This document contains no calculations or measurements, only machine-learned estimates of what each named method would give. Some random noise has been added.

The entry for the Ba_Si substitutional defect next to one Na atom in place of a host Ge atom in SiGe records the ML-estimated HSE06 neutral-state binding energy as 3.2 eV.
Applied to one C atom in an interstitial position held at a complex of one vacancy and three Sn on adjoining lattice sites in germanium (remark: all defects neutral), ML-estimated HSE06 gives the interstitial trapping energy as 4.38 eV.
Applied to the Hf_i defect as a nearest neighbour of Y occupying one Ge site in SiGe, ordered as zinc blende (the real alloy is random), ML-estimated HSE06 gives the binding energy (neutral pair relative to its separate neutral parts, positive if bound) as 2.42 eV.
ML-estimated HSE06 puts the neutral-interstitial binding energy for the vacancy-centred As2V cluster in Ge with an interstitial Ni atom attached at about 3.23 eV.
Note on a defect pair in silicon with Fe at an interstitial site next to a single Pd interstitial: defect binding energy (pair and separate parts all uncharged, positive means bound) with ML-estimated HSE06 is 1.1 eV.
ML-estimated HSE06 predicts the complex binding energy (sum of the two neutral formation energies minus that of the neutral pair) for a single Sn atom replacing Ge with interstitial vanadium as its nearest neighbour in SiGe, ordered as zinc blende (the real alloy is random) to be 0.0 eV.
The ML-estimated HSE06 result for the binding energy (energy released when two neutral defects form a neutral pair) of Si (Fd-3m) with a substitutional Se atom sitting right next to substitutional Ca is 2.44 eV.
For the capture energy (drop in energy on adding one neutral interstitial to the neutral cluster) of one Cl atom in an interstitial position added to the Be2V complex in Si, ML-estimated HSE06 yields 4.9 eV.
Evaluating the neutral binding energy (referenced to the two isolated neutral defects, positive if pairing is favoured) for a pair of adjacent defects in SiGe (F-43m) comprising Ca occupying one Si site and a single Ni interstitial with ML-estimated HSE06 gives 1.9 eV.
The interstitial trapping energy for the C_i defect bound to a monovacancy with one Ga substituted in its first shell in Ge (remark: all defects neutral), according to ML-estimated HSE06, is 4.9 eV.
For reference, the ML-estimated HSE06 neutral complex binding energy for the nearest-neighbour configuration of an interstitial Pd atom and an extra Cr atom between lattice sites in germanium is 0.9 eV.
ML-estimated HSE06 puts the pairing energy (isolated neutral defects minus neutral pair, positive if bound) for substitutional Ti as a nearest neighbour of a substitutional Zr atom in Si at about 2.35 eV.
Based on ML-estimated HSE06, the pair binding strength (energy by which the neutral pair lies below its separate neutral constituents) for the nearest-neighbour configuration of the Sn-on-Si substitution and substitutional Al on the Ge site in SiGe, ordered as zinc blende (the real alloy is random) is estimated at 0.1 eV.
Method: ML-estimated HSE06; property: binding energy (separated minus paired, all defects neutral); structure: the nearest-neighbour pair of substitutional O on the Si site and Br occupying one Si site in silicon; value: 2.6 eV.
We consider a vacancy with two In and one Ga on neighbouring lattice sites in Si (remark: all defects neutral), for which the ML-estimated HSE06 total binding energy is 4.61 eV.
What does ML-estimated HSE06 give for the pair binding energy (energy of the isolated neutral defects minus that of the neutral pair) of an extra Al atom between lattice sites adjacent to the H-on-Ge substitution in Ge (Fd-3m)? 3.70 eV.
For reference, the ML-estimated HSE06 pair dissociation energy (energy needed to split the neutral pair into isolated neutral defects) for a single In atom replacing Ge and the Au-on-Ge substitution in adjacent positions in the SiGe (F-43m) lattice is 0.7 eV.
